Approximate values from a learned model for known or invented materials (not simulated directly):

ML-HSE06 run on potassium lead neptunium antimonide (K2PbNpSb4) [P2/m, #10] finished: predicted energy band gap = 0.00 eV
ML-r2SCAN run on lanthanum nickel boride (LaNiB) [P213, #198] finished: orientation-averaged linear expansion coefficient α(300 K) = 7.2 10⁻⁶/K
ML-r2SCAN with HSE06 band edges run on HfAl3 on ZnO(10-10) (remark: this method failed a lab check) finished: Schottky barrier to the conduction band = -0.40 eV
ML-r2SCAN run on (-313) GdBi11O12(CO3)(SeO3)5 surface [P1, #1] finished: surface energy = 0.46 J m-2
ML-r2SCAN+rVV10 with HSE06 band edges run on ZrGeTe4 [Cmc21], F on Te's site (remark: further charges may be stable) finished: trap level E_t − E_v (1+/0) = 0.67 eV
ML-r2SCAN+U run on potassium manganese oxide (K2Mn2O3) [P21/c, #14] finished: formation enthalpy = -1.79 eV atom⁻¹
ML-r2SCAN, quasi-harmonic to first order run on barium ruthenium silver nitride (Ba2RuAgN) [P4/mmm, #123] finished: average linear CTE at 300 K (r2SCAN) = 12.6 10⁻⁶/K
ML-r2SCAN run on tantalum chromium tungsten carbide (Ta6Cr4W2C9) [P2/m, #10], neutral carbon vacancy, under carbon-rich conditions finished: E_f = 0.62 eV
ML-r2SCAN+U run on lead manganese oxide (PbMnO3) [P21/m, #11] (remark: without LO-TO splitting) finished: highest-frequency Γ mode without LO–TO splitting = 655 1/cm
ML-r2SCAN with HSE06 band edges run on Rh on O-terminated diamond(001) (remark: this method failed a lab check) finished: Schottky barrier to the conduction band = 2.90 eV
ML-r2SCAN run on yttrium zinc antimonide (YZn6Sb2) [P4/mmm, #123] finished: plasma frequency = 5.32 eV
ML-r2SCAN+rVV10 run on non-crystalline In–Ge–Te–Se (10 at.% In, 27 at.% Ge, 26 at.% Te and 37 at.% Se) (remark: a learned potential made the glass) finished: E-modulus = 23.4 GPa
ML-r2SCAN+rVV10 with HSE06 band edges run on 1L MoSi2N4 supported on NiSi2(110) (remark: this method failed a lab check) finished: Schottky barrier to the conduction band = 0.93 eV
ML-r2SCAN run on a-Fe–Nb–B (79 at.% Fe, 10 at.% Nb and 11 at.% B) (remark: a learned potential made the glass; the modulus is about 15% above a fully relaxed glass's) finished: E-modulus = 151 GPa
ML-r2SCAN run on Mg-Cu-Ag compound MgCu2Ag [P3m1, #156] finished: predicted energy band gap = 0.00 eV
ML-HSE06 run on strontium niobium fluoride (SrNb2F12) [C2, #5] finished: ε_inf = 2.12